Estimated by a model fitted to DFT

## 3C-SiC (space group F-43m), Cl on C's site next to O on C's site
estimated HSE results
pairing energy for EF at midgap (positive means attraction): -0.79 eV

## Si, defect pair of interstitial vanadium and substitutional B
surrogate HSE results
pairing energy for B(Si)⁻ + vanadium(i)⁺ ⇌ (B(Si)–vanadium(i))⁰ (positive means attraction): 0.56 eV

## baddeleyite-type HfO2, defect pair of Fe at the Hf position and Ca at the Hf position
surrogate HSE results
pairing energy for Fermi level at the host's own trapped hole's level (positive means attraction): 0.49 eV

## wurtzite ZnO (space group P63mc), Cl on O's site next to interstitial Zn
ML-estimated HSE results
pairing energy for Cl(O)⁺ + Zn(i)²⁺ + 2 e⁻ ⇌ (Cl(O)–Zn(i))⁺ (positive means attraction): -0.62 eV